## monoclinic Pd3Zn2ScCa (space group C2/m)
ML-r²SCAN, quasi-harmonic to first order results
mean linear thermal expansion at 300 K by r2SCAN: 14.8 10⁻⁶/K

## Zr2Sc3CoGe5 (space group P-4)
ML-r²SCAN results
predicted band gap: 0.00 eV

## monoclinic Bi3Ca2Sr7P3 (space group P21/c)
ML-r²SCAN+rVV10 results
mean electron effective mass: 0.256 m_e

## CaPtSb (space group P4bm)
ML-r²SCAN results
plasma frequency: 4.07 eV

## monolayer MoTe2 on Pt(110)
ML-r²SCAN+rVV10 results
unrelaxed work of separation: 1.77 J/m²

## orthorhombic ScTh4YLa4Te10 (space group Cmcm)
ML-r²SCAN results
bulk modulus: 68 GPa

## monoclinic zinc diarsenide, Pb_As center, in the growth regime where the defect forms most readily
ML-r²SCAN with HSE06 band edges results
remark: further charges may be stable
formation energy with Fermi level in mid gap: 1.09 eV

## Ag (001)/CaSnO3 (001)
ML-r²SCAN+rVV10 with HSE06 band edges results
electron barrier: 0.89 eV

## Ga0.6875Al0.3125Sb/InSb0.125As0.875 heterostructure, pseudomorphic on AlAs0.0625Sb0.9375(001)
ML-HSE06 + spin-orbit coupling results
remark: this method failed a lab check
hole barrier from the first layer into the second: 0.31 eV

## orthorhombic Rh3Cu2CoMg4Se2 (space group Cmmm)
ML-r²SCAN results
plasma frequency: 3.03 eV

## rhombohedral IrY3O6 (space group R-3), Zr_Y center
ML-HSE results
remark: further charges may be stable
transition level above valence band (0/-1): 2.36 eV

## trigonal RhCaAsO6 (space group P-31c), 300 K
ML-r²SCAN results
isotopically pure lattice thermal conductivity: 9.8 W/(m K)

## orthorhombic SnZn3O5 (space group Pbcm), V_O center
ML-HSE results
remark: further charges may be stable
transition level above valence band (+1/0): 2.27 eV

## Na2SrV4O12 (space group P4/nbm)
ML-r²SCAN results
static dielectric constant: 7.7

## tetragonal ordered Na0.5Li0.5GaSiSe4 (space group P-4)
ML-r²SCAN+rVV10 results
bulk modulus: 29.4 GPa

## a-Sc0.6Tm0.4O2 on top of InGaAs2
ML-r²SCAN with hybrid band edges results
remark: a learned potential made the glass; this method failed a lab check; 4f levels left out
electron barrier: 2.91 eV

## Hf2S (space group P-3m1)
ML-r²SCAN+rVV10 results
mean linear thermal expansion at 300 K: 7.1 ppm/K

## Sr15PdSn8O32 (space group Pm), (121) surface
ML-r²SCAN results
ionization energy: 3.98 eV

## Ga0.125In0.875As/Mg0.8125Zn0.1875S heterostructure, pseudomorphic on GaAs(001)
ML-HSE06 + spin-orbit coupling results
remark: this method failed a lab check
electron barrier from the first layer into the second: 1.12 eV

## crystalline HfTi on an a-Al2O3 substrate
ML-r²SCAN results
remark: a learned potential made the glass
unrelaxed work of separation: 4.25 J/m²

## ZrNi/AlN (0001) contact
ML-r²SCAN with HSE06 band edges results
remark: this method failed a lab check
electron barrier: 2.77 eV

## a-SiMgO3 on top of single-layer WSe2
ML-r²SCAN with hybrid band edges results
remark: a learned potential made the glass; this method failed a lab check
electron barrier: 2.21 eV

## R-3m Ge4As2Te7(0001) on P21 Te2O5(001)
ML-r²SCAN+rVV10 results
remark: this method failed a lab check
work of separation: 0.31 J/m²

## orthorhombic ScBa4N (space group Cmcm)
ML-r²SCAN+rVV10 results
formation energy: -0.39 eV/atom

## Ir(001) on BaF2(110) (fluorite structure)
ML-r²SCAN+rVV10 results
remark: this method failed a lab check
work of separation: 0.56 J/m²

## Zn8B12O25 (space group Cm)
ML-HSE results
predicted band gap: 4.78 eV

## orthorhombic CdLa4Te3(201) slab (space group Cmmm)
ML-r²SCAN results
surface energy: 0.54 J/m2

## amorphous Nb15Ti11.9Sc2.5Zr1.9O68.8
ML-r²SCAN with HSE06's shift results
remark: a learned potential made the glass; this method failed a lab check
predicted Tauc gap: 4.14 eV

## tetragonal hafnium(IV) oxide, V_O migration, ion charge: -2, path: the easiest
ML-r²SCAN on a learned potential's paths results
migration barrier: 0.34 eV

## amorphous BeO on InAs
ML-r²SCAN with hybrid band edges results
remark: a learned potential made the glass; this method failed a lab check
electron barrier: 4.78 eV

## orthorhombic Ta20N9O3(511) slab (space group Cmmm)
ML-r²SCAN results
adsorption energy of NH3 by r2SCAN: -1.42 eV

## Ge0.25Si0.75/Ge0.75Si0.25 heterostructure, pseudomorphic on Si0.875Sn0.125(001)
ML-HSE06 + spin-orbit coupling results
remark: this method failed a lab check
electron barrier from the first layer into the second: 0.43 eV